formula  space group  method  remark  result
P3̄m1 SnS₂ (0001) on Cmcm BaPdS₂ (010)  -  ML-r2SCAN+rVV10 with HSE06 band edges  -  valence band discontinuity ΔEv (positive if higher in the film) -1.5 eV
Pbam PbZrO₃ (001)/F4̄3m GaP (110) junction  -  ML-r2SCAN+rVV10  this method failed a lab check  interfacial work of separation 0.9 J/m^2
amorphous As12Se60Te28  -  ML-r2SCAN+rVV10  a learned potential made the glass  E_form 0.1 eV/atom
I4̄ InPS₄ (100) on F4̄3m InP (110)  -  ML-r2SCAN+rVV10 with HSE06 band edges  -  valence band discontinuity ΔEv (positive if higher in the film) -1.2 eV
a-Bi₂O₃–PbO–BaO (27.4 mol% Bi₂O₃, 42 mol% PbO, 30.6 mol% BaO)  -  ML-r2SCAN+rVV10  a learned potential made the glass  E_form -1.6 eV/atom
a-Bi₂O₃–ZrO₂–TeO₂ (37 mol% Bi₂O₃, 52.1 mol% ZrO₂, 11 mol% TeO₂)  -  ML-r2SCAN with HSE06's shift  a learned potential made the glass; this method failed a lab check  estimated Eg (Tauc) 3.5 eV
SrHfₓSn₁₋ₓO₃ (x = 0.5)/KₓAg₁₋ₓNbO₃ (x = 0.5) heterojunction, (001) orientation, at the in-plane lattice constant of KTaO₃  -  an ML model of a dielectric-dependent hybrid with spin–orbit coupling  this method failed a lab check  conduction band discontinuity ΔEc (positive if higher in the second layer) -3.2 eV
In₀.₈₁₂₅Al₀.₁₂₅Ga₀.₀₆₂₅As/InₓAl₁₋ₓAs (x = 0.25) heterojunction, (001) orientation, at the in-plane lattice constant of Hg₀.₂₅Cd₀.₇₅S  -  ML-HSE06 with spin–orbit coupling  this method failed a lab check  valence band discontinuity ΔEv (positive if higher in the first layer) 0.4 eV
CdPtSi  P4/nmm, #129  ML-r2SCAN meta-GGA  -  bulk elastic modulus 124 GPa
Cd3Ta on amorphous Al2O3  -  ML-r2SCAN meta-GGA  a learned potential made the glass; this method failed a lab check  effective workfunction Φ_eff 3.8 eV
BiTa₂TeSeS  Pmma, #51  ML-r2SCAN+rVV10  -  estimated band gap 0.0 eV
ZrSc₈Ba₂Si₅O₂₆  P1, #1  ML-HSE06 hybrid DFT  -  estimated band gap 6.0 eV